Estimated by a model fitted to DFT

At the ML-predicted r2SCAN+rVV10 level, half-Heusler NbFeSb(110) deposited on rhombohedral NaInSe2(10-14) shows a work of separation W_sep of 1.43 J/m².
According to ML-predicted r2SCAN+rVV10, the IrO2(101)/Na(110) interface (remark: this method has passed no lab check, and failed one on pairs that react) has a work of separation W_sep of 2.24 J/m².
According to ML-predicted r2SCAN+rVV10, cubic Ir3Ge7(100) deposited on tetragonal KGa3(112) (remark: this method failed a lab check: work of separation) has a work of separation W_sep of 2.02 J/m².
At the ML-predicted r2SCAN+rVV10 level, cubic CoSi2(111) deposited on orthorhombic Al2TiO5(010) (remark: this method failed a lab check: work of separation) shows a work of separation W_sep of 1.15 J/m².
According to ML-predicted r2SCAN+rVV10, P42/nmc Nb4O5(101) on P63mc CdS(10-10) (remark: this method failed a lab check: work of separation) has a work of separation W_sep of 1.55 J/m².
At the ML-predicted r2SCAN+rVV10 level, P63/mmc Ti(0001) on R-3m Bi(0001) shows a work of separation W_sep of 1.86 J/m².
According to ML-predicted r2SCAN+rVV10, tetragonal Pt2Si(112) deposited on orthorhombic Sb2Se3(101) (remark: this method failed a lab check: work of separation) has a work of separation W_sep of 1.07 J/m².
According to ML-predicted r2SCAN+rVV10, trigonal MgCl2(0001) deposited on tetragonal Li2CN2(101) has a work of separation W_sep of 0.23 J/m².
According to ML-predicted r2SCAN+rVV10, orthorhombic RuP2(010) deposited on rhombohedral MgTiO3(0001) has a work of separation W_sep of 0.48 J/m².
At the ML-predicted r2SCAN+rVV10 level, hexagonal Ti(10-11) deposited on orthorhombic Ca2SnO4(010) (remark: this method failed a lab check: work of separation) shows a work of separation W_sep of 4.97 J/m².
At the ML-predicted r2SCAN+rVV10 level, tetragonal WB(001) deposited on cubic PtSn2(110) shows a work of separation W_sep of 2.21 J/m².
According to ML-predicted r2SCAN+rVV10, ilmenite-type CaSnO3(01-12) deposited on cubic TlBr(110) has a work of separation W_sep of 0.77 J/m².
At the ML-predicted r2SCAN+rVV10 level, P-6m2 TaN(10-11) on P63/mmc Ti2InN(0001) shows a work of separation W_sep of 4.54 J/m².
According to ML-predicted r2SCAN+rVV10, tetragonal Sn(110) deposited on monoclinic Ba2ZnO3(001) (remark: this method failed a lab check: work of separation) has a work of separation W_sep of 0.9 J/m².
According to ML-predicted r2SCAN+rVV10, GdFeO3-type SrRuO3(010) deposited on orthorhombic Rb2Se3(010) (remark: this method failed a lab check: work of separation) has a work of separation W_sep of 1.1 J/m².
According to ML-predicted r2SCAN+rVV10, cubic LaNi2(100) deposited on cubic PrH2(110) has a work of separation W_sep of 1.68 J/m².
At the ML-predicted r2SCAN+rVV10 level, the Sb2O3(100)/Ir(001) interface (remark: this method failed a lab check: a work of adhesion's change between two substrates) shows a work of separation W_sep of 1.04 J/m².
At the ML-predicted r2SCAN+rVV10 level, NaCl-type ThP(100) deposited on tetragonal MnO2(100) (remark: this method failed a lab check: work of separation) shows a work of separation W_sep of 2.73 J/m².
According to ML-predicted r2SCAN+rVV10, monoclinic Bi2In4S9(001) deposited on rhombohedral BiAlO3(11-20) has a work of separation W_sep of 0.96 J/m².
According to ML-predicted r2SCAN+rVV10, I4/mcm Nb5Si3(110) on Im-3m Nb(110) has a work of separation W_sep of 4.1 J/m².
According to ML-predicted r2SCAN+rVV10, A15 W(110) deposited on 3C-Ag(111) has a work of separation W_sep of 3.16 J/m².
At the ML-predicted r2SCAN+rVV10 level, orthorhombic VB(010) deposited on orthorhombic CaAg(010) shows a work of separation W_sep of 2.16 J/m².
According to ML-predicted r2SCAN+rVV10, P6/mmm MgB2(10-11) on R-3m BaGeF6(01-12) (remark: this method failed a lab check: work of separation) has a work of separation W_sep of 0.83 J/m².
According to ML-predicted r2SCAN+rVV10, tetragonal TiAlN2(001) [rock salt (100)] deposited on InSe(0001) [P-6m2] (remark: this method failed a lab check: work of separation) has a work of separation W_sep of 0.82 J/m².
According to ML-predicted r2SCAN+rVV10, orthorhombic NbB(001) deposited on cubic YNiBi(110) (remark: this method failed a lab check: work of separation) has a work of separation W_sep of 2.68 J/m².
According to ML-predicted r2SCAN+rVV10, orthorhombic FeAl6(100) deposited on tetragonal NbAs(001) has a work of separation W_sep of 3.93 J/m².
According to ML-predicted r2SCAN+rVV10, the YF3(010)/La(111) interface (remark: this method failed a lab check: a work of adhesion's change between two substrates) has a work of separation W_sep of 0.7 J/m².
According to ML-predicted r2SCAN+rVV10, cubic HoTe(100) deposited on cubic PdCu3(110) has a work of separation W_sep of 2.16 J/m².
According to ML-predicted r2SCAN+rVV10, the rutile-structured TiO2(110)/Li(110) interface (remark: this method failed a lab check: a work of adhesion's change between two substrates) has a work of separation W_sep of 2.45 J/m².
At the ML-predicted r2SCAN+rVV10 level, A-Nd2O3(0001) deposited on orthorhombic SrGa2Te4(010) shows a work of separation W_sep of 0.61 J/m².
At the ML-predicted r2SCAN+rVV10 level, γ-Ni(110) deposited on cubic Ca(111) shows a work of separation W_sep of 3.14 J/m².
At the ML-predicted r2SCAN+rVV10 level, orthorhombic CaCl2(110) deposited on monoclinic ZrO2(111) shows a work of separation W_sep of 0.55 J/m².